crystal  theory  interface energy [J/m²]
niobium ditelluride–germanium(110) interface  ML-r²SCAN  0.81
niobium nitride–aluminum phosphide (110) interface  ML-r²SCAN  0.54
Zr5Te4 on GaN(0001)  ML-r²SCAN  0.60
nickel monoaluminide–6H-SiC(000-1) interface  ML-r²SCAN  2.09